Calculated results with some random noise added

approximate r2SCAN meta-GGA run on germanium (Fd-3m), Mg interstitial migration, diamond-cubic, q=+2 finished: E_mig for 3D diffusion = 0.64 eV
approximate HSE06 hybrid DFT run on baddeleyite-type hafnium oxide, Nb-on-Hf substitution neighboring a Si-on-Hf substitution finished: E_b (positive if bound) for Nb_Hf^{0} + Si_Hf^{0} ⇌ (Nb_Hf–Si_Hf)^{0} = -0.12 eV
approximate HSE06 hybrid DFT run on wurtzite GaN (P63mc), F on N's site next to Mn on Ga's site finished: E_b (positive if bound) for F_N^{2+} + Mn_Ga^{-} ⇌ (F_N–Mn_Ga)^{+} = 1.46 eV
approximate HSE06 hybrid DFT run on β-gallium oxide (C2/m), In-on-Ga substitution neighboring H in an interstitial position finished: E_b (positive if bound) for E_F = E_v + E_g/2 = 0.12 eV
approximate HSE06 hybrid DFT run on 4H-SiC (P63mc), interstitial N next to interstitial O (remark: N_i–O_i can rearrange into a lower defect; N_i can rearrange into a lower defect) finished: E_b (positive if bound) for N_i^{-} + O_i^{0} ⇌ (N_i–O_i)^{-} = 1.66 eV
approximate HSE06 hybrid DFT run on rutile germanium dioxide, germanium–oxygen divacancy (remark: v_Ge–v_O can rearrange into a lower defect; v_Ge can rearrange into a lower defect) finished: E_b (positive if bound) for V_Ge^{3-} + V_O^{2+} ⇌ (V_Ge–V_O)^{-} = 4.33 eV
approximate HSE06 hybrid DFT run on α-alumina, Ge-on-Al substitution neighboring a Mg-on-Al substitution (remark: some electrons of Ge_Al–Mg_Al(-4) may be the host's own; some electrons of Ge_Al(-3) may be the host's own) finished: E_b (positive if bound) for Ge_Al^{3-} + Mg_Al^{-} ⇌ (Ge_Al–Mg_Al)^{4-} = -0.98 eV
approximate HSE06 hybrid DFT run on alpha-quartz silica, As-on-Si substitution neighboring a F-on-O substitution finished: (2+/0) thermodynamic transition level above the valence band edge = 1.52 eV
approximate r2SCAN meta-GGA run on yttrium oxyfluoride (R-3m), Zr interstitial migration, rhombohedral, q=+2, unpaired electrons: 2 (remark: In r2SCAN the search met a form with two or more host atoms on other elements' sites, 4.4 eV under the path's top; If the spin changes on the way, to 0 unpaired electrons, the barrier in r2SCAN could be as low as 4.44 eV; If the spin changes on the way, to 0 unpaired electrons, the barrier in HSE06 could be as low as 4.43 eV) finished: migration energy barrier E_m parallel to the (0 0 1) plane = 5.12 eV
approximate HSE06 hybrid DFT run on silicon-I, S at a substitutional site neighboring C in an interstitial position (remark: S_Si–C_i(0) can rearrange into a lower defect; S_Si–C_i(0) has rearranged away from the named sites; S_Si–C_i can rearrange into a lower defect) finished: (+/0) thermodynamic transition level above the valence band edge = 0.5 eV
approximate r2SCAN meta-GGA run on magnesium oxide (Fm-3m), In interstitial migration, rock-salt, q=+3 (remark: In r2SCAN a form with the displaced host atom further from the guest, or the host further rearranged, lies up to 0.9 eV below the lowest compact form) finished: E_mig for 3D diffusion = 1.87 eV
approximate r2SCAN meta-GGA run on iridium (Fm-3m), V_Ir-mediated Cu_Ir diffusion, fcc finished: E_mig for 3D diffusion = 1.93 eV